These calculated values have been blurred a little, so none is exact

According to approximate HSE06, substitutional Mg on the Ti site and the Mg-on-Ti substitution side by side in tetragonal SrTiO3 (remark: sensitive to the host's soft mode; the perfect host can distort, which the reference lacks; the host may rearrange around Mg_Ti–Mg_Ti(0); the host may rearrange around Mg_Ti(0)) has a binding energy (positive if they attract) (between neutral defects) of -0.35 eV.

At the approximate HSE06 level, Sc on Hf's site next to Si on Hf's site in HfO2 (space group Pca21) shows a pair binding energy (Sc_Hf(-1) + Si_Hf(0) → Sc_Hf–Si_Hf(-1)) of 0.13 eV.

According to approximate HSE06, B at a site normally held by C and substitutional Sc on the Si site side by side in 4H-SiC (remark: B_C–Sc_Si can rearrange into a lower defect) has a pair binding energy for a Fermi level at the conduction band's bottom of -1.28 eV.

According to approximate HSE06, Ti on the Al site beside a Hf_Al substitution in wurtzite AlN has an association energy for Hf_Al(+1) + Ti_Al(0) → Hf_Al–Ti_Al(+1) of 0.46 eV.

At the approximate HSE06 level, Mo on W's site next to N on Se's site in 2H-WSe2 (remark: at or just beyond a band edge in HSE06) shows a ε(+1/0) measured down from the conduction band edge of 1.31 eV.

According to approximate HSE06, a complex of Hf in place of one Ge atom and a V_O vacancy in quartz-type GeO2 has a binding energy (positive if they attract) (Hf_Ge(0) + v_O(0) → Hf_Ge–v_O(0)) of -0.06 eV.

At the approximate HSE06 level, interstitial Ga next to the Al-on-Ga substitution in β-Ga2O3 shows a binding energy at E_F = the host's own trapped hole's level of 0.16 eV.

According to approximate HSE06, the nearest-neighbour configuration of the S_O substitutional defect and the C_Si substitutional defect in alpha-quartz SiO2 (remark: C_Si–S_O can rearrange into a lower defect) has a fixed-charge binding energy (q = -1) of 1.52 eV.

At the approximate r2SCAN level, Ca_In with a neighbouring V_In in charge state -4 in InP (zinc-blende) (remark: The guest and the vacancy have formal charges of one sign, so they may repel, and be kept together only by the definition) shows a long-range migration barrier (in all three dimensions) of 1.26 eV.

According to approximate HSE06, substitutional B on the Si sublattice paired with a Si_N substitution in β-Si3N4 (remark: B_Si–Si_N can rearrange into a lower defect) has a pair binding energy (B_Si(0) + Si_N(+1) → B_Si–Si_N(+1)) of 2.62 eV.

At the approximate HSE06 level, Co_i carrying total charge 0 in Al2O3 (θ-phase, unpaired electrons: 1) shows a migration barrier (along [0 1 0]) of 0.37 eV.

According to approximate HSE06, tungsten replacing a molybdenum atom paired with a sulfur vacancy in 2H-MoS2 (space group P63/mmc) has a position of the 0/-1 level above the VBM of 1 eV.